Neural-network predictions for materials that may not exist:

Calculations on F-43m ZnS(110) on P63/mmc Na3P(0001) with ML-r2SCAN+rVV10 (remark: this method failed a lab check) yield a work of separation per unit area of 0.6 J m⁻².
With ML-r2SCAN+rVV10, we obtain for a film of SrCl<sub>2</sub> (111) on CaCd<sub>2</sub>As<sub>2</sub> (0001) (remark: this method failed a lab check) a work of separation per unit area of 0.3 J m⁻².
With ML-r2SCAN+rVV10, we obtain for a film of PbSe (110) on CaO (100) (remark: this method failed a lab check) a work of separation per unit area of 0.5 J m⁻².
With ML-r2SCAN+rVV10, we obtain for I4/mmm Mn2Au(001) on Pm-3m SrHg(111) (remark: this method failed a lab check) a work of separation per unit area of 2.0 J m⁻².
With ML-r2SCAN+rVV10, we obtain for Fm-3m HoN(100) on Pnma BaCu2Se2(001) (remark: this method failed a lab check) a work of separation per unit area of 1.3 J m⁻².
Calculations on cubic TiW(100) [bcc (100)] on orthorhombic Ag2BaSnSe4(001) with ML-r2SCAN+rVV10 (remark: this method failed a lab check) yield a work of separation per unit area of 2.6 J m⁻².
Calculations on Imma NiFe2O4(100) [spinel (110)] on Pnnm RuP2(101) with ML-r2SCAN+rVV10 (remark: this method failed a lab check) yield a work of separation per unit area of 2.3 J m⁻².
Calculations on a film of hexagonal C (0001) on CaO (100) with ML-r2SCAN+rVV10 (remark: this method failed a lab check) yield a work of separation per unit area of 0.4 J m⁻².
Calculations on a film of cubic LaAlO<sub>3</sub> (110) on ZnSe (110) with ML-r2SCAN+rVV10 (remark: this method failed a lab check) yield a work of separation per unit area of 1.0 J m⁻².
Calculations on a film of Al (100) on MoSi<sub>2</sub> (101) with ML-r2SCAN+rVV10 (remark: this method failed a lab check) yield a work of separation per unit area of 2.5 J m⁻².
With ML-r2SCAN+rVV10, we obtain for a film of RbO (011) on BaBr<sub>2</sub> (001) (remark: this method failed a lab check) a work of separation per unit area of 0.4 J m⁻².
Calculations on a film of GdScO<sub>3</sub> (001) on Se (10-10) with ML-r2SCAN+rVV10 (remark: this method failed a lab check) yield a work of separation per unit area of 0.6 J m⁻².
Calculations on F-43m CdTe(110) on C2/m HgCdO2(100) with ML-r2SCAN+rVV10 (remark: this method failed a lab check) yield a work of separation per unit area of 0.5 J m⁻².
With ML-r2SCAN+rVV10, we obtain for a film of TaP (101) on NbO<sub>2</sub> (100) (remark: this method failed a lab check) a work of separation per unit area of 1.7 J m⁻².
With ML-r2SCAN+rVV10, we obtain for a film of Mo<sub>3</sub>Ga (110) on LuNbO<sub>4</sub> (110), coincidence cell 3 (remark: this method failed a lab check) a work of separation per unit area of 1.9 J m⁻².
Calculations on P-3m1 MgI2(0001) on Pnnm FeSe2(001) with ML-r2SCAN+rVV10 (remark: this method failed a lab check) yield a work of separation per unit area of 0.2 J m⁻².
With ML-r2SCAN+rVV10, we obtain for I4/mcm Mo2B(211) on Pm-3n Cr3Si(100) (remark: this method failed a lab check) a work of separation per unit area of 5.0 J m⁻².
Calculations on a film of rhombohedral Ga<sub>2</sub>O<sub>3</sub> (10-11) on hexagonal MoS<sub>2</sub> (0001) with ML-r2SCAN+rVV10 (remark: this method failed a lab check) yield a work of separation per unit area of 0.4 J m⁻².
Calculations on a film of Ir<sub>2</sub>P (111) on LaCuO<sub>2</sub> (01-12) with ML-r2SCAN+rVV10 (remark: this method failed a lab check) yield a work of separation per unit area of 1.4 J m⁻².
Calculations on a film of AlInP<sub>2</sub> (001) [zincblende (100)] on Ag<sub>2</sub>ZnSnS<sub>4</sub> (110) with ML-r2SCAN+rVV10 (remark: this method failed a lab check) yield a work of separation per unit area of 1.0 J m⁻².
Calculations on a film of LaSF (001) on Cu (110), coincidence cell 4 with ML-r2SCAN+rVV10 (remark: this method failed a lab check) yield a work of separation per unit area of 1.3 J m⁻².
Calculations on a film of ScNi<sub>2</sub> (100) on TiGa<sub>3</sub> (112) with ML-r2SCAN+rVV10 (remark: this method failed a lab check) yield a work of separation per unit area of 3.5 J m⁻².
With ML-r2SCAN+rVV10, we obtain for a film of CaF<sub>2</sub> (111) on NiO (100) (remark: this method failed a lab check) a work of separation per unit area of 0.7 J m⁻².
With ML-r2SCAN+rVV10, we obtain for a film of tetragonal BaTiO<sub>3</sub> (100) on LaMg (100) (remark: this method failed a lab check) a work of separation per unit area of 3.3 J m⁻².
With ML-r2SCAN+rVV10, we obtain for a film of TiIr<sub>3</sub> (100) on TiAl<sub>3</sub> (001) (remark: this method failed a lab check) a work of separation per unit area of 6.5 J m⁻².
With ML-r2SCAN+rVV10, we obtain for a film of Au (100) on MgF<sub>2</sub> (100) (remark: this method failed a lab check) a work of separation per unit area of 0.4 J m⁻².
With ML-r2SCAN+rVV10, we obtain for Pbcn Mo2C(010) on P-3m1 CaZn2P2(0001) (remark: this method failed a lab check) a work of separation per unit area of 2.5 J m⁻².
Calculations on a film of Ta<sub>2</sub>Si (101) on AgCoO<sub>2</sub> (10-10) with ML-r2SCAN+rVV10 (remark: this method failed a lab check) yield a work of separation per unit area of 3.1 J m⁻².
Calculations on P-3m1 MgCl2(0001) on P42/mnm TiO2(100), fit 2 with ML-r2SCAN+rVV10 (remark: this method failed a lab check) yield a work of separation per unit area of 0.2 J m⁻².
Calculations on a film of KDyS<sub>2</sub> (0001) on InGaAs<sub>2</sub> (001) [zincblende (100)] with ML-r2SCAN+rVV10 (remark: this method failed a lab check) yield a work of separation per unit area of 0.6 J m⁻².
With ML-r2SCAN+rVV10, we obtain for tetragonal K2PtCl4(100) on cubic TaN(100) (remark: this method failed a lab check) a work of separation per unit area of 0.4 J m⁻².
With ML-r2SCAN+rVV10, we obtain for a film of TiB<sub>2</sub> (0001) on BaHfN<sub>2</sub> (001) (remark: this method failed a lab check) a work of separation per unit area of 1.3 J m⁻².